non-crystalline Hf23.3Si10.1B4.1O41.2N21.2 was studied in ML-r2SCAN+rVV10 (remark: a learned potential made the glass), where its energy of formation from the elements equals -2.68 eV per atom.
non-crystalline Ti23.3Zr15.5O28.1N33 was studied in ML-r2SCAN+rVV10 (remark: a learned potential made the glass), where its energy of formation from the elements equals -2.42 eV per atom.
Within ML-r2SCAN+rVV10, amorphous Sc82La18 oxynitride with 50% N (remark: a learned potential made the glass) is found to have an energy of formation from the elements of -2.72 eV per atom.
amorphous calcium-titanium-tungsten (72 at.% Ca, 18 at.% Ti and 10 at.% W) was studied in ML-r2SCAN (remark: a learned potential made the glass), where its energy of formation from the elements equals 0.23 eV per atom.
non-crystalline Ga-doped HfO2 (19 cation % Ga) was studied in ML-r2SCAN+rVV10 (remark: a learned potential made the glass), where its energy of formation from the elements equals -3.45 eV per atom.
amorphous Ni48Ta39Al13 oxide was studied in ML-r2SCAN+rVV10 (remark: a learned potential made the glass), where its energy of formation from the elements equals -2.59 eV per atom.
Within ML-r2SCAN+rVV10, amorphous Ta66Si18Nb16 oxide (remark: a learned potential made the glass) is found to have an energy of formation from the elements of -2.98 eV per atom.
amorphous Si52Mg36Hf12 oxide was studied in ML-r2SCAN+rVV10 (remark: a learned potential made the glass), where its energy of formation from the elements equals -3.08 eV per atom.
Within ML-r2SCAN+rVV10, non-crystalline Zn-W-Si-O (cation ratio Zn:W:Si = 62:20:18) (remark: a learned potential made the glass) is found to have an energy of formation from the elements of -2.08 eV per atom.
Within ML-r2SCAN+rVV10, non-crystalline Al-Ta-O (cation ratio Al:Ta = 71:29) (remark: a learned potential made the glass) is found to have an energy of formation from the elements of -3.15 eV per atom.
non-crystalline In-Zn-K-O (cation ratio In:Zn:K = 57:29:14) was studied in ML-r2SCAN+rVV10 (remark: a learned potential made the glass), where its energy of formation from the elements equals -1.72 eV per atom.
non-crystalline B21.6Si20O30.4N28 was studied in ML-r2SCAN+rVV10 (remark: a learned potential made the glass), where its energy of formation from the elements equals -1.81 eV per atom.